Surrogate-model predictions (not calculations):

Calculations on S2SeZn3 (P-3m1, #164) with ML-r2SCAN+rVV10 yield a bulk modulus of 84 GPa.
With ML-r2SCAN+rVV10, we obtain for Mg5O4Se (I4/mmm, #139) a bulk modulus of 134 GPa.
With ML-r2SCAN+rVV10, we obtain for As8MgSi4Zn3 (P-4, #81) a bulk modulus of 76 GPa.
With ML-r²SCAN, we obtain for Zr2Ir4GaSi3 (P-4m2) a bulk modulus of 220 GPa.